Estimated by a model fitted to DFT

Task: estimate the ML-r2SCAN+rVV10 result for the orthorhombic ZrTe5 (021)/tetragonal Ti3Ge (101) interface.
Answer: work of separation 2.08 J m-2

Q: What does ML-r2SCAN+rVV10 give for the cubic TiPtGe (100)/orthorhombic PtGeSe (010) interface?
A: The work of separation is 2.1 J m-2.

Task: estimate the ML-r2SCAN+rVV10 result for the tetragonal BaMoO4 (001)/tetragonal MgAs4 (100) interface.
Answer: work of separation 0.52 J m-2

Q: What does ML-r2SCAN+rVV10 give for the antiperovskite Ti3AlN (100)/cubic YSb (100) interface?
A: The work of separation is 1.51 J m-2.

Q: What does ML-r2SCAN+rVV10 give for the cubic TiN (100)/cubic ZnSe2 (100) interface (remark: this method failed a lab check: work of separation)?
A: The work of separation is 1.09 J m-2.

Task: estimate the ML-r2SCAN+rVV10 result for the monoclinic ZrTe3 (10-1)/fcc Rh (110) interface.
Answer: work of separation 2.79 J m-2

Q: What does ML-r2SCAN+rVV10 give for Cmmm Ta5B6(010) on Fm-3m PbSe(110) (remark: this method failed a lab check: work of separation)?
A: The work of separation is 1.5 J m-2.

Task: estimate the ML-r2SCAN+rVV10 result for the cubic SrCl2 (111)/monoclinic In2Ge2O7 (010) interface.
Answer: work of separation 0.9 J m-2

Q: What does ML-r2SCAN+rVV10 give for P4/nmm InBi(001) on P4132 Nb3Al2C(110)?
A: The work of separation is 1.8 J m-2.

Q: What does ML-r2SCAN+rVV10 give for the cubic TiIr3 (110)/tetragonal CoSn2 (100) interface?
A: The work of separation is 3.34 J m-2.

Task: estimate the ML-r2SCAN+rVV10 result for the Co (0001)/PtSi (011) interface (remark: this method has passed no lab check, and failed one on pairs that react).
Answer: work of separation 3.22 J m-2

Q: What does ML-r2SCAN+rVV10 give for I4/mcm Zr2Ni(211) on Pm-3n V3Ge(110)?
A: The work of separation is 4.21 J m-2.

Q: What does ML-r2SCAN+rVV10 give for the cubic Ti2C (110)/orthorhombic SnS (100) interface (remark: this method failed a lab check: work of separation)?
A: The work of separation is 2.55 J m-2.

Q: What does ML-r2SCAN+rVV10 give for the D022 NbGa3 (001)/monoclinic In6S7 (001) interface (remark: this method failed a lab check: work of separation)?
A: The work of separation is 1.36 J m-2.

Q: What does ML-r2SCAN+rVV10 give for the hexagonal ZrNi3 (0001)/monoclinic TaSb2 (001) interface?
A: The work of separation is 3.42 J m-2.

Task: estimate the ML-r2SCAN+rVV10 result for Pm-3m Cu3Au(111) on Pm-3m TiTc(100).
Answer: work of separation 3.39 J m-2

Task: estimate the ML-r2SCAN+rVV10 result for the orthorhombic YF3 (010)/monoclinic ScTaO4 (110) interface.
Answer: work of separation 1.07 J m-2

Q: What does ML-r2SCAN+rVV10 give for the orthorhombic Y3Ge5 (010)/orthorhombic TiSi (001) interface?
A: The work of separation is 1.72 J m-2.

Task: estimate the ML-r2SCAN+rVV10 result for C2/m NbSb2(10-1) on Im-3m Ta(110).
Answer: work of separation 2.57 J m-2

Q: What does ML-r2SCAN+rVV10 give for the hexagonal MoSe2 (0001)/cubic KBr (100) interface?
A: The work of separation is 0.25 J m-2.

Q: What does ML-r2SCAN+rVV10 give for the Pt (001)/BeAl2O4 (100) interface (remark: this method failed a lab check: a work of adhesion's change between two substrates)?
A: The work of separation is 1.85 J m-2.

Task: estimate the ML-r2SCAN+rVV10 result for the monoclinic Ni5Ge3 (100)/cubic GaSb (110) interface (remark: this method failed a lab check: work of separation).
Answer: work of separation 1.99 J m-2

Task: estimate the ML-r2SCAN+rVV10 result for the cubic Ge (111)/hexagonal CaAgP (0001) interface.
Answer: work of separation 1.25 J m-2

Task: estimate the ML-r2SCAN+rVV10 result for the Sb (0001)/Si-terminated RuSi (111) interface (remark: this method has passed no lab check, and failed one on pairs that react).
Answer: work of separation 0.83 J m-2